Estimates from a network trained on simulations for possibly hypothetical materials:

compound; symmetry; functional; ε″ (interband, 0.5 eV)
MgNi₂Zn₂; P4/mbm, no. 127; ML-DFT-r2SCAN; 48
BaNi2Ge2; Cmcm; ML-DFT-r2SCAN; 22.3